According to ML-r2SCAN with HSE06's shift, amorphous Hf74Nb26 oxynitride with 50% N (remark: a learned potential made the glass; this method failed a lab check) has an estimated Tauc gap of 3.0 eV.

At the ML-r2SCAN with HSE06 band edges level, PdTe2 deposited on 6H-SiC (0001) (remark: this method failed a lab check) shows an electron barrier of 0.8 eV.

At the ML-r2SCAN+rVV10 level, orthorhombic Bi4 S3 Se2 Te1 (I2_12_12_1) (temperature: 300) shows a mean lattice thermal conductivity with one isotope of each element at 300 K by the Boltzmann equation in r2SCAN of 1.0 W/(m K).

At the ML-r2SCAN+rVV10 with HSE06 band edges level, Fd-3m LaNi2 (110) deposited on Pm-3m BaSnO3 (110) (remark: this method failed a lab check) shows an electron barrier of -0.7 eV.

According to ML-r2SCAN+rVV10, monoclinic Te5 Tl2 (C2) has a mean lattice thermal conductivity with one isotope of each element at 300 K by the Boltzmann equation in r2SCAN of 0.4 W/(m K).

At the ML-HSE06 on a learned potential's paths level, B interstitial migration in beta-zinc tetraborate (ion charge: 2, path: the easiest) shows a migration barrier of 1.0 eV.

According to ML-r2SCAN+rVV10, monoclinic Ge34 H22 Se4 (C2/m) has a mean electron mass of 0.4 electron masses.

According to ML-r2SCAN+rVV10, HfIn (P4/mmm) has an energy of formation of -0.3 eV per atom.